Properties predicted by machine learning for materials that may not exist (not simulated directly)

crystal	space group	system	method	remark	result
Cd3SnO5	No. 129	native cadmium interstitial, growth conditions most conducive to defect formation	ML-r²SCAN with HSE06 band edges	further charges may be stable	E_form (EF at midgap) -0.57 eV
amorphous S46Ge40As14	-	-	an ML model of a learned potential	-	density 3.58 g/cm³
BaGaFe8CuP3	Pnma	-	ML-r2SCAN	-	heat of formation -0.29 eV per atom
amorphous As20Te80	-	-	ML-r²SCAN+rVV10	a learned potential made the glass	density 5.58 g/cm³
Ba2Au4ZnIn3	No. 115	-	ML-r2SCAN	-	bulk modulus B 61 GPa
YSi2	No. 8	-	ML-r2SCAN	-	heat of formation -0.57 eV per atom
Zn9Y2O12(112) surface	No. 12	-	ML-r2SCAN	-	valence band maximum below the vacuum level 5.50 eV
amorphous Se41Te24Ge20S15	-	-	ML-r2SCAN	a learned potential made the glass	static dielectric constant ε0 11.2
MgBeSi2As4	No. 82	-	ML-r2SCAN	-	κL (avg., isotopically pure, 300 K, r2SCAN-BTE) 33 W/m-K
Sc5Co2	No. 166	-	ML-r2SCAN	-	predicted VBM–CBM gap 0.00 eV
In6Sn6Ge4Rh15Pb4(10-11) surface	No. 160	-	ML-r2SCAN	-	work function φ 4.34 eV
ZnGaAlS4	I-4	-	ML-r²SCAN and r²SCAN+rVV10	-	static k value 7.9